However they are worded, all statements below give machine-learned estimates of the named method's results, not calculations or measurements. Some random noise has been added.

For Bi(0001)/TaN-ended tungsten carbide-type TaN(10-11) with O impurities at 6.9e14 cm⁻² between film and substrate (remark: this method has passed no lab check, and failed one on pairs that react), ML-predicted r2SCAN+rVV10 gives the relaxed separation energy per unit area as 0.4 J/m2.
The ML-predicted r2SCAN functional places the best-site segregation energy for the ScGe (CrB type)/Si(110) interface with N on a host lattice site (remark: an idealized interface) at -3.72 eV.
What does ML-predicted HSE06 give for the binding energy of the Cd_Si substitutional defect and Nb at an interstitial site in adjacent positions in the ZrSiO4 lattice (remark: all defects neutral)? about 8.2 eV.
In the ML-predicted HSE06 description of Sc occupying one Ge site and one Ba atom in place of a host Ge atom side by side in SiGe, ordered as zinc blende (the real alloy is random), the neutral complex binding energy is about 1.9 eV.
The incremental binding energy (separate cluster and interstitial minus the combined complex, all neutral) obtained with ML-predicted HSE06 for a vacancy whose nearest neighbours include one Mg in Ge (Fd-3m) with N at an interstitial site attached is 3.05 eV.
The defect binding energy (pair and separate parts all uncharged, positive means bound) obtained with ML-predicted HSE06 for a defect pair in SiGe with interstitial Ag next to Ba occupying one Ge site is 2.7 eV.
ML-predicted r2SCAN puts the dopant segregation energy (best interface site relative to the semiconductor interior, negative if the interface is preferred) for the Sc interstitial at the buried interface of Ni3Ge-covered Ge(110) (remark: an idealized interface) at -2.3 eV.
